formula, method, remark, ΔE_f [eV per atom]
amorphous Al81Nb19, ML-r²SCAN, a learned potential made the glass, -0.1
amorphous (Al2O3)0.58(Ta2O5)0.26(Y2O3)0.16, ML-r²SCAN+rVV10, a learned potential made the glass, -3.3
amorphous (ZnO)0.46(GeO2)0.39(HfO2)0.15, ML-r²SCAN+rVV10, a learned potential made the glass, -2.0
amorphous P55C20H25 (mass density 1.996 g cm⁻³), ML-r²SCAN+rVV10, a learned potential made the glass, 0.1
"amorphous Si18C76H6 (at.%, mass density 2.629 g cm⁻³)", ML-r²SCAN+rVV10, a learned potential made the glass, 0.5
amorphous (TiO2)0.683(Ta2O5)0.198(TeO2)0.12, ML-r²SCAN+rVV10, a learned potential made the glass, -3.0
amorphous (Lu2O3)0.351(TiO2)0.405(SiO2)0.243, ML-r²SCAN+rVV10, a learned potential made the glass, -3.5
amorphous Ta74Zr13N13, ML-r²SCAN, a learned potential made the glass, -0.2
amorphous Co75Ca15P10, ML-r²SCAN, a learned potential made the glass, 0.0
amorphous (Al2O3)0.376(Ta2O5)0.224(MgO)0.304(SrO)0.096, ML-r²SCAN+rVV10, a learned potential made the glass, -3.1
amorphous Si61O16H23 (mass density 2.555 g cm⁻³), ML-r²SCAN+rVV10, a learned potential made the glass, -0.4
amorphous Al62Ag38 oxide, ML-r²SCAN+rVV10, a learned potential made the glass, -2.4
amorphous (In2O3)0.481(MgO)0.207(GeO2)0.163(ZnO)0.148, ML-r²SCAN+rVV10, a learned potential made the glass, -1.9
amorphous Zr59Ga22Ge6Se13, ML-r²SCAN+rVV10, a learned potential made the glass, -0.7
amorphous (Ga2O3)0.419(HfO2)0.387(Al2O3)0.194, ML-r²SCAN+rVV10, a learned potential made the glass, -2.7
amorphous Ga33Ge23Te30Se14, ML-r²SCAN+rVV10, a learned potential made the glass, -0.2
amorphous (Al2O3)0.44(Ga2O3)0.284(MgO)0.276, ML-r²SCAN+rVV10, a learned potential made the glass, -2.7
amorphous Te27Se73, ML-r²SCAN+rVV10, a learned potential made the glass, 0.1
amorphous Si53Al36Lu11 oxynitride with 33% N, ML-r²SCAN+rVV10, a learned potential made the glass, -2.5
amorphous Si96Al4 oxynitride with 37% N, ML-r²SCAN+rVV10, a learned potential made the glass, -2.2
amorphous (La2O3)0.255(Ta2O5)0.163(SiO2)0.312(TiO2)0.27, ML-r²SCAN+rVV10, a learned potential made the glass, -3.4
amorphous Si38As9Se53, ML-r²SCAN+rVV10, a learned potential made the glass, -0.3
amorphous Nb74Hf26 oxide, ML-r²SCAN+rVV10, a learned potential made the glass, -3.1
amorphous Al14Te80Se6, ML-r²SCAN+rVV10, a learned potential made the glass, -0.1